crystal  symmetry  system  theory  remark  result
ScNiRuGa  F-43m, #216  -  ML-r²SCAN  -  formation energy -0.60 eV per atom
DyHgZnBi2  I4mm, #107  -  ML-GGA-PBEsol  -  bulk elastic modulus 58 GPa
Ba5Cu4Ni6Pt6Au9  Pnma, #62  -  ML-r²SCAN  -  shear modulus G 35.1 GPa
hafnium(0001)/aluminum fluoride (01−12)  -  -  ML-r2SCAN+rVV10 with HSE06 band edges  -  barrier height ΦBn 2.77 eV
B12Ni  R-3m, #166  -  ML-r²SCAN  -  shear modulus G 170 GPa
Sr7LaIr4Ta4O24  P1, #1  -  ML-r²SCAN  -  bulk elastic modulus 185 GPa
interface of InAlAs (62.5% In) with magnesium selenide (substrate: GaAs(110))  -  -  ML-HSE06 with spin–orbit coupling  this method failed a lab check  Ev(In0.625Al0.375As) - Ev(MgSe) 1.88 eV
interface of AlGaSb (75% Al) with In0.3125Al0.125Ga0.5625As0.5Sb0.5 (substrate: InAs(001))  -  -  ML-HSE06 with spin–orbit coupling  this method failed a lab check  Ec(In0.3125Al0.125Ga0.5625As0.5Sb0.5) - Ec(Al0.75Ga0.25Sb) -0.81 eV
ScRu3Zr  Pm-3m, #221  (111) slab  ML-r²SCAN  -  work function φ 4.20 eV
3C-SiC(001)–Nb3Ga interface  -  -  ML-r²SCAN  -  γ_int 1.70 J m-2
Pd2NbGe  Fmmm, #69  -  ML-HSE  -  estimated bandgap 0.00 eV
MnTe2 (2L)  -  -  ML-r2SCAN+rVV10  this method failed a lab check  W_sep 0.384 J m-2
amorphous Si53Ta35Y12 oxynitride with 40% N  -  -  ML-r²SCAN  a learned potential made the glass  formation energy -2.19 eV per atom
Ba8Sr4Ge6C  P4322, #95  -  ML-r2SCAN+rVV10  -  bare plasma frequency ωpl 0.54 eV
ZnP2 (zinc diphosphide)  P43212, #96  Ge dopant on a P site (Ge_P)  ML-DD-RSH-CAM  further charges may be stable  ε(0/-) − Ev 0.92 eV
interface of In0.3125Ga0.6875As0.5P0.5 with Al0.75Ga0.25As0.8125P0.1875 (substrate: InP(001))  -  -  ML-HSE06 with spin–orbit coupling  this method failed a lab check  Ev(In0.3125Ga0.6875As0.5P0.5) - Ev(Al0.75Ga0.25As0.8125P0.1875) 0.23 eV